Surrogate-model predictions

monoclinic HfO2 in P21/c, interstitial Cu next to interstitial Cu
functional: ML-predicted HSE
E_bind (neutral defects, energy released on pairing): 1.31 eV

Sc2O3 in Ia-3, Pt migration by the interstitial mechanism, bixbyite, charge +4
functional: ML-estimated r²SCAN
migration barrier: 2.27 eV

MgO in Fm-3m, La on Mg's site next to a vacancy of O
functional: ML-HSE
E_bind ((La(Mg)-V(O))^3+ formed from La(Mg)^+ + V(O)^2+, energy released on pairing): -0.75 eV

zincblende zinc sulphide, lanthanum–nitrogen defect pair (La(Zn)–N(S))
functional: ML-estimated HSE
E_bind (neutral defects, energy released on pairing): 4.01 eV

monoclinic zirconium dioxide in P2_1/c, carbon–molybdenum defect pair (C(Zr)–Mo(Zr))
functional: ML-predicted HSE
remark: shallow levels aren't counted
(0/+) defect level above the top of the valence band: 3.42 eV

alpha-aluminum oxide, cadmium–titanium defect pair (Cd(Al)–Ti(Al))
functional: surrogate HSE
E_bind ((Cd(Al)-Ti(Al))^2+ formed from Cd(Al)^+ + Ti(Al)^+, energy released on pairing): -0.17 eV

cuprite (copper(I) oxide), calcium–iodine defect pair (Ca(Cu)–I(O))
functional: ML-HSE
E_bind ((Ca(Cu)-I(O))^0 formed from Ca(Cu)^+ + I(O)^-, energy released on pairing): 0.93 eV

beta-Ga2O3 in C2/m, interstitial Cr next to interstitial Fe
functional: surrogate HSE
remark: shallow levels aren't counted
(2+/3+) defect level above the top of the valence band: 2.28 eV

CuAu-type InGaAs2, carbon–tin defect pair (C(Ga)–Sn(In)), alloy with ordered site occupancy
functional: ML-HSE
E_bind (Fermi energy at the conduction band edge, energy released on pairing): -0.25 eV

wurtzite ZnO in P63mc, Mo on Zn's site next to interstitial N
functional: ML-predicted HSE
E_bind ((Mo(Zn)-N(i))^+ formed from Mo(Zn)^2+ + N(i)^-, energy released on pairing): 1.9 eV

HZO in Pc, tantalum hopping between interstitial positions, ordered ferroelectric, q=+5
functional: surrogate r²SCAN
migration barrier: 2.46 eV

calcium fluoride in Fm-3m, beryllium hopping between interstitial positions, fluorite-type, q=+2
functional: ML-estimated r²SCAN
migration barrier: 0.85 eV

α-quartz SiO2 in P3221, Hf on Si's site next to P on O's site
functional: surrogate HSE
remark: shallow levels aren't counted
(2+/3+) defect level above the top of the valence band: 1.15 eV

tungsten disulfide in P6_3/mmc, indium hopping between interstitial positions, bulk 2H, q=+1
functional: estimated r²SCAN
migration barrier: 1.34 eV

InGaZnO4 in P2/m, Fe on In's site next to a vacancy of O, an ordered alloy
functional: ML-HSE
E_bind (neutral defects, energy released on pairing): 0.67 eV

4H-silicon carbide in P6_3mc, fluorine–nitrogen defect pair (F(C)–N(Si))
functional: surrogate HSE
E_bind ((F(C)-N(Si))^2+ formed from F(C)^+ + N(Si)^+, energy released on pairing): 2.33 eV

zinc telluride, manganese–sodium defect pair (Mn(Zn)–Na(i))
functional: ML-predicted HSE
E_bind ((Mn(Zn)-Na(i))^+ formed from Mn(Zn)^0 + Na(i)^+, energy released on pairing): 0.17 eV

GaP in F-43m, Hf migration by the interstitial mechanism, zinc-blende, charge 0
functional: ML-estimated r²SCAN
migration barrier: 1.49 eV

zinc-blende CdTe in F-43m, Ge on Cd's site next to interstitial Cr
functional: ML-estimated HSE
E_bind ((Ge(Cd)-Cr(i))^3+ formed from Ge(Cd)^2+ + Cr(i)^+, energy released on pairing): -0.45 eV

beta-silicon nitride, bromine–carbon defect pair (Br(N)–C(Si))
functional: ML-predicted HSE
E_bind ((Br(N)-C(Si))^3- formed from Br(N)^- + C(Si)^2-, energy released on pairing): 3.81 eV

zincblende SiGe, vacancy–potassium defect pair (V(Si)–K(i)), alloy with ordered site occupancy
functional: ML-predicted HSE
E_bind ((V(Si)-K(i))^+ formed from V(Si)^0 + K(i)^+, energy released on pairing): 0.55 eV

zircon-type ZrSiO4, sulfur–fluorine defect pair (S(O)–F(i))
functional: ML-estimated HSE
E_bind (neutral defects, energy released on pairing): 1.22 eV

wurtzite AlN in P63mc, In on Al's site next to interstitial Be
functional: ML-estimated HSE
E_bind (Fermi energy at mid-gap, energy released on pairing): 0.15 eV

cubic indium(III) oxide, calcium–chlorine defect pair (Ca(In)–Cl(i))
functional: ML-predicted HSE
E_bind (neutral defects, energy released on pairing): 2.8 eV